Surrogate-model predictions

Pm(0001) [P63/mmc]/NdSe(100) [Fm-3m] / ML-r²SCAN+rVV10 / work of interfacial separation: 1.5 J/m²
R-3m ScAlCO(10-11) on C2/m In2Ge2O7(010) / ML-r²SCAN+rVV10 / work of interfacial separation: 2.4 J/m²
Mo2GaC(0001) [P63/mmc]/InP(110) [F-43m] / ML-r²SCAN+rVV10 (remark: this method failed a lab check: work of separation) / work of interfacial separation: 3.1 J/m²
Pt(100) [Fm-3m]/Cu2ZnSnS4(001) [I-4] / ML-r²SCAN+rVV10 (remark: this method failed a lab check: work of separation) / work of interfacial separation: 2.2 J/m²
P213 PdGa(111) on I41/amd LuPO4(100) / ML-r²SCAN+rVV10 (remark: this method failed a lab check: work of separation) / work of interfacial separation: 0.6 J/m²
Pt3Sn(111) on TiO2(110) (brookite structure) / ML-r²SCAN+rVV10 (remark: this method failed a lab check: a work of adhesion's change between two substrates) / work of separation (WoS): 0.9 J/m²
PtSn(10-10) [P63/mmc]/NaYS2(10-14) [R-3m] / ML-r²SCAN+rVV10 (remark: this method failed a lab check: work of separation) / work of interfacial separation: 0.8 J/m²
SrTl(110) [Pm-3m]/BaTiO3(010) [Amm2] / ML-r²SCAN+rVV10 (remark: this method failed a lab check: work of separation) / work of interfacial separation: 1.7 J/m²
Hf3Te2(001) [I4/mmm]/Ti6Ge5(010) [Ibam] / ML-r²SCAN+rVV10 / work of interfacial separation: 0.8 J/m²
Ta5B6(010) [Cmmm]/Cu3PSe4(110) [Pmn21] / ML-r²SCAN+rVV10 (remark: this method failed a lab check: work of separation) / work of interfacial separation: 2.3 J/m²
Cd(0001) on a rhombohedral trifluoride-structured AlF3(01−12) substrate / ML-r²SCAN+rVV10 (remark: this method failed a lab check: a work of adhesion's change between two substrates) / work of separation (WoS): 0.3 J/m²
LiF(100) [Fm-3m]/PbSe(100) [Fm-3m] / ML-r²SCAN+rVV10 / work of interfacial separation: 0.3 J/m²
P41212 MgAs4(100) on P4/nmm BiOCl(001) / ML-r²SCAN+rVV10 / work of interfacial separation: 0.3 J/m²
Ba4Sb2O(001) [I4/mmm]/Si3Ge(112) [P-4m2] [diamond structure (110)] / ML-r²SCAN+rVV10 / work of interfacial separation: 1 J/m²
TiSi2(010) [Fddd]/Pt2Si(100) [I4/mmm] / ML-r²SCAN+rVV10 / work of interfacial separation: 3 J/m²
CaAgAs(10-10) [P-62m]/Gd2Sn2O7(110) [Fd-3m] / ML-r²SCAN+rVV10 / work of interfacial separation: 1.2 J/m²
BaAu2P4(001) [Fddd]/CdZnTe2(112) [P-4m2] [zincblende (110)] / ML-r²SCAN+rVV10 / work of interfacial separation: 0.6 J/m²
LaMg2(111) [Fd-3m]/Co2Al9(101) [P21/c] / ML-r²SCAN+rVV10 / work of interfacial separation: 2.8 J/m²
I4/mmm VNi3(101) on P6/mmm YbSi2(10-11) / ML-r²SCAN+rVV10 / work of interfacial separation: 3.7 J/m²
RuAl(100) [Pm-3m]/V2C(111) [Pbcn] / ML-r²SCAN+rVV10 / work of interfacial separation: 5.6 J/m²
NaF(100) [Fm-3m]/ZnF2(100) [P42/mnm] / ML-r²SCAN+rVV10 / work of interfacial separation: 0.6 J/m²
Co(0001) on a rhombohedral perovskite-structured LaAlO3(10−14) substrate / ML-r²SCAN+rVV10 (remark: this method failed a lab check: a work of adhesion's change between two substrates) / work of separation (WoS): 1.4 J/m²
Fd-3m LuRh2(111) on Cmcm CaAg(010) / ML-r²SCAN+rVV10 / work of interfacial separation: 2.7 J/m²
Rb3AuO(110) [Pm-3m]/ZnSe(110) [F-43m] / ML-r²SCAN+rVV10 / work of interfacial separation: 0.7 J/m²